Predictions of a model fitted to DFT for real and hypothetical materials

ML-r2SCAN with HSE06's shift run on amorphous In5Ge63Te32 (remark: a learned potential made the glass; this method failed a lab check) finished: estimated optical band gap (Tauc) = 0.31 eV
ML-r2SCAN with HSE06's shift run on amorphous 59.4HfO2–21.2Al2O3–19.4SrO (mol%) (remark: a learned potential made the glass; this method failed a lab check) finished: estimated optical band gap (Tauc) = 5.68 eV